Neural-network predictions for real and hypothetical materials.

Crystal  Space group  System  Functional  Remark  Result
amorphous Si42S34As24  -  -  ML-HSE06 hybrid DFT  a learned potential made the glass  estimated gap without tail states 2.39 eV
interface of β-Al0.5In0.25Ga1.25O3 with β-AlIn0.5Ga0.5O3, (010) orientation, at the in-plane lattice constant of β-Ga2O3  -  -  an ML model of a dielectric-dependent hybrid with spin–orbit coupling  this method failed a lab check  electron barrier from the first layer into the second -0.19 eV
RbMgBr3  No. 194  -  ML-r2SCAN+U+rVV10 and HSE06  -  electronic permittivity 2.96
C2/m As2Te3(201) on Pna21 MgSiN2(010)  -  -  ML-r2SCAN+rVV10  this method failed a lab check  work of separation 0.42 J/m²
P-3m1 Ag2BaS2(0001) on Pnna BiTaO4(010)  -  -  ML-r2SCAN+rVV10 with HSE06 band edges  -  valence offset (film less substrate) 1.12 eV
Te10H20O4  P-1  -  ML-r2SCAN+rVV10  -  mean electron effective mass 0.51 m_e
Se4Br2 (001)  No. 5  -  an ML model of the study of adsorption in HSE06 (starting from r2SCAN+rVV10's structures)  -  adsorption energy of CO by HSE06 0.02 eV
SiSe2 (010)/BaGeO3 (001) interface  -  -  ML-r2SCAN+rVV10  this method failed a lab check  work of separation 0.24 J/m²
Zn2SnSiP4  No. 82  O_P  ML-DD-RSH-CAM  further charges may be stable  transition level above valence band (0/-1) 1.06 eV
yttrium fluorosulfide  No. 63  -  ML-r2SCAN+rVV10  -  estimated band gap 3.10 eV
Cd2In4Si2B2O15  Pnma  -  ML-r2SCAN meta-GGA  without LO-TO splitting  highest zone-center phonon frequency 1226 cm-1
amorphous TiO2-Bi2O3-Nb2O5 (molar ratio 77.3:12.3:10.4)  -  -  ML-r2SCAN with HSE06's shift  a learned potential made the glass; this method failed a lab check  estimated Tauc gap 3.80 eV
Mn in Cu at 800 K  -  -  ML-r2SCAN meta-GGA  -  free energy of segregation to grain boundaries -0.23 eV
tantalum arsenide  No. 109  -  ML-r2SCAN meta-GGA  -  mean linear thermal expansion at 300 K 5.9 ppm/K
W4MoC5  I4/m  -  ML-r2SCAN meta-GGA  -  estimated band gap 0.00 eV
MgMnSbO6  No. 163  V_O⁰, O-rich  ML-r2SCAN+U  -  formation energy 0.37 eV